Estimates for ideal, clean interfaces

With ML-predicted r2SCAN+rVV10, we obtain for Pbcn FeAl3Si2(110) on P6/mmm YCu5(10-10) an ideal work of separation (W_sep) of 2.7 J/m².
With ML-predicted r2SCAN+rVV10, we obtain for Fddd TiGe2(111) on Pm-3m Pd3Sn(100) an ideal work of separation (W_sep) of 3.2 J/m².
With ML-predicted r2SCAN+rVV10, we obtain for cubic AuZn(100) on top of tetragonal Mo₂N(001) an ideal work of separation (W_sep) of 3.4 J/m².
Calculations on orthorhombic Ag₃Sn(100) on top of AlB2-type ThNi₂(10-11) with ML-predicted r2SCAN+rVV10 yield an ideal work of separation (W_sep) of 2.2 J/m².
With ML-predicted r2SCAN+rVV10, we obtain for Pm-3m VIr3(111) on Fm-3m Na2S(111) (remark: this method failed a lab check: work of separation) an ideal work of separation (W_sep) of 0.6 J/m².
With ML-predicted r2SCAN+rVV10, we obtain for CuAu-I-type MnPt(110) on top of hexagonal V₂AlC(10-10) an ideal work of separation (W_sep) of 2.7 J/m².
With ML-predicted r2SCAN+rVV10, we obtain for the Si-terminated RuSi(111) (caesium chloride type)/CoAl(110) interface (remark: this method has passed no lab check, and failed one on pairs that react) a separation work of 3.5 J/m².
Calculations on hexagonal TiSe(10-10) on top of Cu3Au-type NbIr₃(100) with ML-predicted r2SCAN+rVV10 yield an ideal work of separation (W_sep) of 3.3 J/m².
With ML-predicted r2SCAN+rVV10, we obtain for tetragonal AlInAs₂(100) [zincblende (110)] on top of tetragonal Th₂N₂Te(103) an ideal work of separation (W_sep) of 0.9 J/m².
With ML-predicted r2SCAN+rVV10, we obtain for cubic TaN(100) on top of tetragonal BaAu₂O₄(101) (remark: this method failed a lab check: work of separation) an ideal work of separation (W_sep) of 1.8 J/m².
Calculations on hexagonal close-packed Os(0001) on top of palmierite-type Ba₃V₂O₈(01-12) with ML-predicted r2SCAN+rVV10 (remark: this method failed a lab check: work of separation) yield an ideal work of separation (W_sep) of 0.9 J/m².
With ML-predicted r2SCAN+rVV10, we obtain for hexagonal GaS(0001) on top of orthorhombic Pb₃O₄(110) an ideal work of separation (W_sep) of 0.3 J/m².
Calculations on the Mo-terminated SrMoO₃(001) (cubic perovskite type)/Ag(001) interface with ML-predicted r2SCAN+rVV10 (remark: this method has passed no lab check, and failed one on pairs that react) yield a separation work of 1.3 J/m².
With ML-predicted r2SCAN+rVV10, we obtain for Fm-3m Ag(100) on P-3m1 Sb2Te(0001) an ideal work of separation (W_sep) of 1 J/m².
With ML-predicted r2SCAN+rVV10, we obtain for I41/amd YSi2(103) on R-3m Sr2NI(10-14) (remark: this method failed a lab check: work of separation) an ideal work of separation (W_sep) of 1.1 J/m².
With ML-predicted r2SCAN+rVV10, we obtain for cubic Cs₂SnCl₆(110) on top of cubic Ge(110) an ideal work of separation (W_sep) of 0.7 J/m².
Calculations on cubic CsAu(110) on top of orthorhombic Ag₂GeS₃(010) with ML-predicted r2SCAN+rVV10 yield an ideal work of separation (W_sep) of 0.7 J/m².
Calculations on bcc Cs(110) on top of trigonal SrMg₂N₂(0001) with ML-predicted r2SCAN+rVV10 (remark: this method failed a lab check: work of separation) yield an ideal work of separation (W_sep) of 0.2 J/m².
With ML-predicted r2SCAN+rVV10, we obtain for tetragonal Ta₅Si₃(110) on top of tetragonal TiAl(101) an ideal work of separation (W_sep) of 3.9 J/m².
With ML-predicted r2SCAN+rVV10, we obtain for monoclinic TaSe₃(001) on top of cubic LaSn₃(100) an ideal work of separation (W_sep) of 1.4 J/m².
Calculations on P213 RhSi(110) on Fm-3m K2S(111) with ML-predicted r2SCAN+rVV10 (remark: this method failed a lab check: work of separation) yield an ideal work of separation (W_sep) of 0.6 J/m².
With ML-predicted r2SCAN+rVV10, we obtain for 1T-PtTe₂(0001) on top of antifluorite Na₂Te(110) (remark: this method failed a lab check: work of separation) an ideal work of separation (W_sep) of 0.3 J/m².
Calculations on hexagonal Mg(0001) on top of cubic NaF(100) with ML-predicted r2SCAN+rVV10 (remark: this method failed a lab check: work of separation) yield an ideal work of separation (W_sep) of 0.2 J/m².
With ML-predicted r2SCAN+rVV10, we obtain for B2 YbIn(100) on top of anti-ThCr2Si2-type Gd₂BiO₂(103) an ideal work of separation (W_sep) of 1.4 J/m².
With ML-predicted r2SCAN+rVV10, we obtain for Fm-3m Cs2TeCl6(110) on Pnma ScAlO3(001) an ideal work of separation (W_sep) of 0.4 J/m².
Calculations on tetragonal NbPd₃(001) on top of trigonal TiTe₂(0001) with ML-predicted r2SCAN+rVV10 yield an ideal work of separation (W_sep) of 1.7 J/m².
Calculations on hexagonal YSi₂(10-11) on top of tetragonal Ga₂AsP(112) [zincblende (110)] with ML-predicted r2SCAN+rVV10 (remark: this method failed a lab check: work of separation) yield an ideal work of separation (W_sep) of 1 J/m².
Calculations on P-3m1 SiTe2(10-10) on P63/mmc ZrNi3(10-10) with ML-predicted r2SCAN+rVV10 yield an ideal work of separation (W_sep) of 2.7 J/m².
Calculations on rutile-type IrO₂(100) on top of orthorhombic Cs₂P₃(111) with ML-predicted r2SCAN+rVV10 (remark: this method failed a lab check: work of separation) yield an ideal work of separation (W_sep) of 1.1 J/m².
With ML-predicted r2SCAN+rVV10, we obtain for tetragonal CuAu(001) on top of trigonal MgI₂(0001) (remark: this method failed a lab check: work of separation) an ideal work of separation (W_sep) of 0.4 J/m².
Calculations on Im-3m V(110) on Cmce KO(010) with ML-predicted r2SCAN+rVV10 (remark: this method failed a lab check: work of separation) yield an ideal work of separation (W_sep) of 0.5 J/m².
Calculations on the Al₂O₃(01−12) (corundum structure)/Pb(001) interface with ML-predicted r2SCAN+rVV10 (remark: this method failed a lab check: a work of adhesion's change between two substrates) yield a separation work of 0.4 J/m².